Surrogate-model predictions

ML-estimated r²SCAN+rVV10 gives MgB2(10-11) [P6/mmm]/LiCoO2(0001) [R-3m] (remark: this method failed a lab check: work of separation) a work of separation of 0.68 J/m².